ML-r2SCAN predicts that a neutral Sr vacancy in SrLa2YS4 (Pmm2) (Sr-rich) has a formation energy of 2.0 eV.